{"compound": "Fe₄Ni₃Pt intermetallic", "space_group": "Pmma, No. 51", "system": "(100) surface plane", "method": "ML-DFT (r2SCAN)", "vacuum work function [eV]": 4.9}
{"compound": "tin vanadium selenide (Sn₂V₄Se₃)", "space_group": "P-3m1, No. 164", "method": "ML-r²SCAN+D4", "incompressibility [GPa]": 46}
{"compound": "Bi₂Ge₃S₆", "space_group": "R3m, No. 160", "method": "ML-r²SCAN+rVV10", "remark": "without LO-TO splitting", "maximum zone-center phonon frequency (no LO-TO splitting) [cm⁻¹]": 315}
{"compound": "La6AlTe5", "space_group": "P-3m1", "method": "ML-r²SCAN+D4", "shear modulus μ [GPa]": 27}
{"compound": "CsZn4(BO3)(PO4)2", "space_group": "P21/m", "system": "Cl on O's site", "method": "ML-hybrid DFT (HSE06)", "remark": "further charges may be stable", "(+1/0) CTL above the VBM [eV]": 4.2}
{"compound": "a-TiO₂–Bi₂O₃–WO₃ (88.8 mol% TiO₂, 7 mol% Bi₂O₃, 4.3 mol% WO₃)", "method": "ML-r²SCAN with HSE06's shift", "remark": "a learned potential made the glass; this method failed a lab check", "estimated optical band gap Eg from the Tauc plot [eV]": 3.8}
{"compound": "PtSbS", "space_group": "Pca2₁, No. 29", "system": "neutral S monovacancy (V_S), μ_S at the S-rich limit", "method": "ML-DFT (r2SCAN)", "defect formation energy [eV]": 1.2}
{"compound": "Ba3Re on amorphous ZrO2", "method": "ML-DFT (r2SCAN)", "remark": "a learned potential made the glass; this method failed a lab check", "effective metal work function [eV]": 3.5}
{"compound": "strontium nickel ruthenium oxide (Sr₆NiRu₂O₁₂)", "space_group": "C2/m, No. 12", "method": "ML-r²SCAN+U", "remark": "without LO-TO splitting", "maximum zone-center phonon frequency (no LO-TO splitting) [cm⁻¹]": 773}
{"compound": "Ni2Sb2O7", "space_group": "C2/m", "method": "ML-DFT (r2SCAN)", "remark": "without LO-TO splitting", "maximum zone-center phonon frequency (no LO-TO splitting) [cm⁻¹]": 840}
{"compound": "cubic PbS(100)/rhombohedral Ba₂PCl(10-14) heterojunction", "method": "ML-r²SCAN+rVV10 with HSE06 band edges", "VBM of PbS relative to Ba₂PCl [eV]": 0.3}
{"compound": "F-43m GaAs(100) on Fm-3m Tl2PtCl6(110)", "method": "ML-r²SCAN+rVV10 with HSE06 band edges", "VBM of GaAs relative to Tl₂PtCl₆ [eV]": 2.1}